Surrogate-model predictions

[estimated r²SCAN+rVV10] P6̄m2 TaN(112̄0) covered by P4₂/mnm MoO₂(101): W_sep = 3.71 J/m²